Surrogate-model predictions

compound & symmetry & case & functional & migration barrier [eV] \\
\hline
C1 Si1 & F$\bar{4}$3m & Ca hopping between interstitial positions, 3C, 2+ charge state & ML-DFT-r2SCAN & 2.25 \\
As1 Ga1 & - & diffusion of the Li$_{\mathrm{Ga}}$-V$_{\mathrm{Ga}}$ complex, 5- charge state & estimated DFT-r2SCAN & 1.76 \\
Ga2O3 & C2/m & Cr migration by the interstitial mechanism, β-phase, charge +2 & estimated DFT-r2SCAN & 0.63 \\
N1 Ta1 & P$\bar{6}$m2 & diffusion of the F$_{\mathrm{Ta}}$-V$_{\mathrm{Ta}}$ complex, WC-type & ML-DFT-r2SCAN & 3.81 \\
Hf1 O2 & Pca2$_{1}$ & diffusion of the Re$_{\mathrm{Hf}}$-V$_{\mathrm{Hf}}$ complex, polar orthorhombic, 1- charge state & ML-DFT-HSE06 & 3.11 \\
Al1 As1 & - & Ta hopping between interstitial positions, 4+ charge state & surrogate DFT-r2SCAN & 1.92 \\
Ge1 O2 & P4$_{2}$/mnm & C hopping between interstitial positions, rutile, 2- charge state & surrogate DFT-r2SCAN & 1.56 \\
O1 Zn1 & - & B hopping between interstitial positions, 1+ charge state & ML-DFT-HSE06 & 1.22 \\